Task: estimate the ML-r2SCAN+rVV10 with HSE06 band edges result for Fm-3m ZrO2(110) on F-43m BN(100), fit 2.
Answer: valence band lineup (ZrO2 measured from BN) -2.34 eV

Q: What does ML-HSE06 give for ScTaGe2O8 [I-4m2]?
A: The electronic dielectric constant is 4.03.

Task: estimate the ML model of a dielectric-dependent hybrid with spin–orbit coupling result for NaTaO3/PbSnO3 on YLuO3(001) (remark: this method failed a lab check).
Answer: conduction band lineup (PbSnO3 measured from NaTaO3) -0.35 eV

Task: estimate the ML-r2SCAN+rVV10 with HSE06 band edges result for Pnma NiGe(001) on F-43m InSb(100) (remark: this method failed a lab check).
Answer: n-type barrier height -0.07 eV

Q: What does ML-r2SCAN give for Li3Br2Cl [Pmma]?
A: The electronic dielectric constant is 2.72.

Q: What does ML-r2SCAN+rVV10 give for amorphous tin-germanium-silicon (11 at.% Sn, 21 at.% Ge and 68 at.% Si) (remark: a learned potential made the glass)?
A: The energy of formation from the elements is 0.21 eV/atom.

Q: What does ML-r2SCAN+rVV10 give for the (01-11) surface plane of K3Li3Bi7Te14 [P3m1]?
A: The E_surf is 0.36 J/m2.

Q: What does ML-HSE06 give for S on N's site in InAlN2 [I-42d] (remark: further charges may be stable)?
A: The acceptor ionization energy (0/1−) is 3.02 eV.

Q: What does ML-r2SCAN give for LaZn2Ga5 [Immm]?
A: The Drude plasma frequency is 5.42 eV.

Task: estimate the ML-r2SCAN result for the (210) surface plane of Ag4Sb2O5 [Pnna].
Answer: E_vac − E_VBM 5.56 eV

Q: What does ML-r2SCAN give for AcYTeH16C12O7 [C2]?
A: The high-frequency dielectric constant ε∞ (r2SCAN) is 3.01.

Task: estimate the ML-r2SCAN result for the dilute limit of Au doping in La [P6/mmm].
Answer: solution energy E_sol (elemental solute reference) -1.14 eV

Task: estimate the ML-PBEsol result for MgSc4Al10Ga17PdRu3 [P4mm].
Answer: shear modulus 58 GPa

Task: estimate the ML-r2SCAN+rVV10 with HSE06 band edges result for monolayer SnS on Ir(100) (remark: this method failed a lab check).
Answer: n-type barrier height 0.80 eV

Task: estimate the ML-r2SCAN result for Zr4NbRh5 [P4/mmm].
Answer: Drude plasma frequency 5.07 eV

Task: estimate the ML-PBEsol result for the (011) surface plane of Lu4B3C4 [P-1].
Answer: WF 2.93 eV

Task: estimate the ML-r2SCAN+rVV10 result for cubic RuAl (100) on top of cubic RbBr (110) (remark: this method failed a lab check).
Answer: ideal work of separation 0.75 J/m2

Task: estimate the ML-r2SCAN+rVV10 with HSE06 band edges result for the cubic NaCl (110)/orthorhombic perovskite BaTiO3 (010) heterointerface, coincidence cell 2.
Answer: valence band lineup (NaCl measured from BaTiO3) -1.14 eV

Q: What does ML-r2SCAN with HSE06 band edges give for Pd on Ca's site in SrCaO2 [I41/amd] (remark: further charges may be stable)?
A: The (1+/0) donor level above the valence band is 1.48 eV.

Task: estimate the ML-r2SCAN+rVV10 result for Al2PN [P-3m1].
Answer: compression modulus 107 GPa

Task: estimate the ML-r2SCAN result for amorphous Fe82Ti15Co3 (remark: a learned potential made the glass).
Answer: energy of formation from the elements 0.06 eV/atom

Task: estimate the ML-HSE06 result for Rb2AgTaO4 [P4/mmm].
Answer: predicted energy band gap 3.16 eV

Task: estimate the ML-HSE06 on a learned potential's paths result for H diffusion via vacancies in MgRhH6 [R-3] (ion charge: -1, path: the easiest).
Answer: diffusion energy barrier 0.45 eV

Q: What does ML-r2SCAN give for Ba3NI3 [C2/m]?
A: The high-frequency dielectric constant ε∞ (r2SCAN) is 4.20.

Task: estimate the ML-r2SCAN with HSE06's shift result for amorphous tin-lanthanum-selenium-sulfur (47 at.% Sn, 5 at.% La, 7 at.% Se and 41 at.% S) (remark: a learned potential made the glass; this method failed a lab check).
Answer: predicted Eg (Tauc) 0.88 eV

Task: estimate the ML-r2SCAN+rVV10 result for the dilute limit of Au doping in Bi [R-3m].
Answer: solution energy E_sol (elemental solute reference) 0.82 eV

Q: What does ML-r2SCAN+rVV10 give for a neutral S monovacancy (VS) in Mg3Cd2In4Ga6P8S8 [P-1] (at the S-rich extreme)?
A: The formation enthalpy is 3.07 eV.

Task: estimate the ML-r2SCAN result for a neutral O monovacancy (VO) in KCd(OCN)3 [Pnma] (at the O-rich extreme).
Answer: formation enthalpy 3.95 eV

Q: What does ML-r2SCAN give for Sc3Ti/a-ZrO2 (remark: a learned potential made the glass)?
A: The rigid work of separation is 5.01 J/m2.

Q: What does ML-r2SCAN+rVV10 with HSE06 band edges give for a substitutional C impurity at the P site (CP) in In3AsP2 [Cc] (in the growth environment that most promotes this defect) (remark: further charges may be stable)?
A: The ΔHf (EF = E_VBM + Eg/2) is 2.36 eV.

Task: estimate the ML-r2SCAN+rVV10 result for amorphous (Hf0.67Ge0.27Ti0.06)O2 (remark: a learned potential made the glass).
Answer: density ρ 7.71 g cm⁻³

Q: What does ML-r2SCAN give for largely disordered Zr3Cr/a-Al2O3 (remark: a learned potential made the glass)?
A: The rigid work of separation is 4.00 J/m2.